Formula; Symmetry; Method; Shear modulus [GPa]
LiTlPaS3; Cmcm, #63; ML-r²SCAN; 17.7
In2PBr3; I-42d, #122; ML-r²SCAN; 8.5
UPt2Si2; R3m; ML-r²SCAN; 51
InSeI; P3m1; ML-r2SCAN+rVV10; 12.6
Ba2InGa2Bi12; Fm-3m, #225; ML-r2SCAN+rVV10; 9.0
iridium(VI) oxide; Pnna, #52; ML-r²SCAN; 64
Ca2Bi2Se5; P-3m1, #164; ML-r2SCAN+rVV10; 23.3
VCaB; P-62m, #189; ML-r²SCAN; 41.6